Estimates from a network trained on simulations for real and hypothetical materials (not simulated directly).

an ML model of the study of a defect (r2SCAN+rVV10, against HSE06's band edges) predicts that H_i in CuHgAlSe3 [C2221] (remark: further charges may be stable) has a defect's formation energy in mid-gap, under the growth that favours it of 1.42 eV.
an ML model of the study of a defect (r2SCAN, against HSE06's band edges, with one trapped carrier's self-interaction removed) gives P_S in K2PdSi5S12 [P4/n] (remark: further charges may be stable) a defect's formation energy in mid-gap, under the growth that favours it of 1.74 eV.
an ML model of the study of a defect (r2SCAN, against HSE06's band edges) gives Na_i in Al2Ge2O7 [C2/c] (remark: further charges may be stable) a defect's formation energy in mid-gap, under the growth that favours it of 0.33 eV.
ML-r2SCAN+rVV10 with HSE06 band edges predicts that Sr_Zn in SrZn2Te3 [Cc] (at the defect's most favorable μ limit) (remark: further charges may be stable) has a formation energy with Fermi level in mid gap of 1.28 eV.
ML-r2SCAN with HSE06 band edges predicts that V_Sr in Sr4Nb2O9 [P63/m] (at the defect's most favorable μ limit) (remark: further charges may be stable) has a formation energy with Fermi level in mid gap of 0.88 eV.
ML-r2SCAN with HSE06 band edges predicts that Si on Al's site in AlF3 [R-3c] (in the growth that favours it most) (remark: further charges may be stable) has a formation energy with Fermi level in mid gap of -0.09 eV.
ML-r2SCAN+rVV10 with HSE06 band edges gives V_Sb in BiSb3Te6 [R-3m] (at the defect's most favorable μ limit) (remark: further charges may be stable) a formation energy with Fermi level in mid gap of 0.15 eV.
ML-r2SCAN+rVV10 with HSE06 band edges predicts that Al on In's site in In2AlSb3 [I-4m2] (in the growth that favours it most) (remark: further charges may be stable) has a formation energy with Fermi level in mid gap of -0.01 eV.
ML-r2SCAN+rVV10 with HSE06 band edges gives Sb_In in In2GaSb3 [I-4m2] (at the defect's most favorable μ limit) (remark: further charges may be stable) a formation energy with Fermi level in mid gap of 1.10 eV.
an ML model of the study of a defect (r2SCAN, against HSE06's band edges, with one trapped carrier's self-interaction removed) predicts that La_Sr in Sr2GaNbS6 [I4/m] (remark: further charges may be stable) has a defect's formation energy in mid-gap, under the growth that favours it of -0.59 eV.
an ML model of the study of a defect (r2SCAN+rVV10, against HSE06's band edges) predicts that F_i in Mg2CdSe3 [Cc] (remark: further charges may be stable) has a defect's formation energy in mid-gap, under the growth that favours it of 1.07 eV.
ML-r2SCAN with HSE06 band edges predicts that Cl on O's site in Mg5CdO6 [C2/m] (in the growth that favours it most) (remark: further charges may be stable) has a formation energy with Fermi level in mid gap of 3.00 eV.
ML-r2SCAN+rVV10 with HSE06 band edges gives Li_Mg in ordered Mg0.25Cd0.75Te [P-43m] (at the defect's most favorable μ limit) (remark: further charges may be stable) a formation energy with Fermi level in mid gap of 0.20 eV.
ML-r2SCAN with HSE06 band edges predicts that In_Cd in CdGaPS [R3m] (at the defect's most favorable μ limit) (remark: further charges may be stable) has a formation energy with Fermi level in mid gap of -0.11 eV.
ML-r2SCAN+rVV10 with HSE06 band edges gives interstitial Sc in Sc2GeTe4 [C2/m] (in the growth that favours it most) (remark: further charges may be stable) a formation energy with Fermi level in mid gap of 1.42 eV.
ML-r2SCAN with HSE06 band edges gives C on Bi's site in Bi6HfO8(PO4)2 [C2] (in the growth that favours it most) (remark: further charges may be stable) a formation energy with Fermi level in mid gap of 2.51 eV.
ML-r2SCAN with HSE06 band edges gives Sb_Ge in Ge [P63/mmc] (at the defect's most favorable μ limit) (remark: further charges may be stable) a formation energy with Fermi level in mid gap of 0.76 eV.
ML-r2SCAN+rVV10 with HSE06 band edges predicts that P on Cl's site in Ca3PCl3 [Pm-3m] (in the growth that favours it most) (remark: further charges may be stable) has a formation energy with Fermi level in mid gap of 1.72 eV.
ML-r2SCAN with HSE06 band edges gives As_Se in ordered CsCuSe0.5S0.5 [Amm2] (at the defect's most favorable μ limit) (remark: further charges may be stable) a formation energy with Fermi level in mid gap of 0.98 eV.
ML-r2SCAN with HSE06 band edges gives Ce on Zn's site in ZnF2 [Pbcn] (in the growth that favours it most) (remark: further charges may be stable) a formation energy with Fermi level in mid gap of -0.23 eV.
ML-r2SCAN+rVV10 with HSE06 band edges predicts that Ga vacancy in TlGaS2 [Pnma] (in the growth that favours it most) (remark: further charges may be stable) has a formation energy with Fermi level in mid gap of 0.86 eV.
an ML model of the study of a defect (r2SCAN+rVV10, against HSE06's band edges) predicts that interstitial H in Sb2AsS2 [C2/m] (remark: further charges may be stable) has a defect's formation energy in mid-gap, under the growth that favours it of 1.27 eV.
ML-r2SCAN with HSE06 band edges gives C_N in ordered KBa1.5Ca0.5ReN4 [P-1] (at the defect's most favorable μ limit) (remark: further charges may be stable) a formation energy with Fermi level in mid gap of 1.66 eV.
ML-r2SCAN+rVV10 with HSE06 band edges gives B_i in ordered CuAlTe1.5Se0.5 [C2] (at the defect's most favorable μ limit) (remark: further charges may be stable) a formation energy with Fermi level in mid gap of 3.36 eV.